Calculated results with some random noise added

At the approximate HSE06 level, the C_O-Zr_Ga complex in β-Ga2O3 (space group C2/m) shows a pair binding energy at total charge -1 of 0.86 eV.

According to approximate HSE06, the P_N substitutional defect adjacent to one Al atom in place of a host Ga atom in wurtzite GaN has a binding energy evaluated at the valence band's top of -0.24 eV.

According to approximate HSE06, a complex of a Sc_Hf substitution and Ta in place of one Hf atom in m-HfO2 has a neutral-state association energy of 3.96 eV.

At the approximate HSE06 level, O occupying one C site with O on the C sublattice as its nearest neighbour in 3C-SiC (space group F-43m) shows a binding energy (positive if they attract) (O_C(+2) + O_C(+2) → O_C–O_C(+4)) of -1.49 eV.

At the approximate HSE06 level, Al on Zr's site next to C on O's site in baddeleyite (ZrO2) shows a complex binding energy with E_F at mid-gap of 3.54 eV.

According to approximate HSE06, a complex of substitutional Al on the Si sublattice and a vacant Si site in silicon has a pair binding energy at total charge +1 of 1.85 eV.

At the approximate HSE06 level, a complex of germanium in place of one aluminum atom and an oxygen interstitial in α-Al2O3 (remark: the host may rearrange around O_i(+2)) shows a binding energy at E_F = the valence band's top of -0.33 eV.

At the approximate HSE06 level, the Li_Zn-F_i complex in InGaZnO4 (space group P2/m) (an ordered alloy) (remark: Li_Zn–F_i(0) can rearrange into a lower defect; Li_Zn–F_i can rearrange into a lower defect; F_i can rearrange into a lower defect) shows a neutral binding energy of 0.28 eV.

At the approximate HSE06 level, F at an interstitial site next to an interstitial F atom in fluorite CaF2 (remark: the host may rearrange around F_i(+1)) shows a binding energy for F_i(0) + F_i(+1) → F_i–F_i(+1) of 0.15 eV.

At the approximate HSE06 level, Si on Ga's site next to a vacancy of Ga in cubic GaP (remark: Si_Ga–v_Ga can rearrange into a lower defect; v_Ga can rearrange into a lower defect) shows a binding energy of the neutral pair of 2.6 eV.

According to approximate HSE06, the Ge_La-Si_La complex in hexagonal La2O3 has an energy released by the reaction Ge_La(-1) + Si_La(+1) → Ge_La–Si_La(0) of 0.69 eV.

According to approximate HSE06, W on Hf's site next to a vacancy of Hf in Hf0.5Zr0.5O2 in hafnia's polar orthorhombic form, with Hf and Zr in alternate (001) planes (remark: W_Hf–v_Hf can rearrange into a lower defect; v_Hf(0) can rearrange into a lower defect; the host may rearrange around v_Hf(0); v_Hf can rearrange into a lower defect; a level of W_Hf–v_Hf may be missing) has a neutral binding energy of 4.46 eV.

According to approximate HSE06, a vacant titanium site beside fluorine on the oxygen site in anatase TiO2 (remark: the host may rearrange around F_O–v_Ti(0); the host may rearrange around v_Ti(0)) has a binding energy (positive if they attract) (between neutral defects) of 2.62 eV.

According to approximate HSE06, N at a site normally held by C and a single Al atom replacing C on neighbouring sites in diamond (C) has a binding energy (positive if they attract) (Fermi level at mid-gap) of 3.33 eV.